Al3CO7 (P-1); ML-r²SCAN and HSE06; electronic permittivity: 2.91
InS3Sb (R3m, #160); ML-r²SCAN and r²SCAN+rVV10; electronic permittivity: 10.5